Machine-learning estimates, not calculations

Compound  Method  Remark  Ideal work of separation [J/m²]
P-4m2 InGaP2(112) [zincblende (110)] on Fm-3m Rb2PtCl6(110)  ML-predicted r2SCAN+rVV10  -  0.32
α-Ti₃SiC₂ (0001)/rhombohedral KLuS₂ (0001)  ML-predicted r2SCAN+rVV10  this method failed a lab check: work of separation  0.51
hexagonal VP (101̄0)/half-Heusler TaRuSb (100)  ML-predicted r2SCAN+rVV10  this method failed a lab check: work of separation  2.82
hexagonal Tc (101̄1)/hexagonal MoN (112̄0)  ML-predicted r2SCAN+rVV10  -  4.86
CuPd(110) on HfO2(100) (polar orthorhombic hafnia structure)  ML-predicted r2SCAN+rVV10  this method failed a lab check: a work of adhesion's change between two substrates  1.27
tetragonal Zr₃Te (101)/hexagonal Ta₄AlC₃ (0001)  ML-predicted r2SCAN+rVV10  -  3.32
Pm-3n V3Si(100) on R-3m As(0001)  ML-predicted r2SCAN+rVV10  -  2.51
P63/mmc Zr(0001) on Pnnm FeP2(010)  ML-predicted r2SCAN+rVV10  this method failed a lab check: work of separation  3.92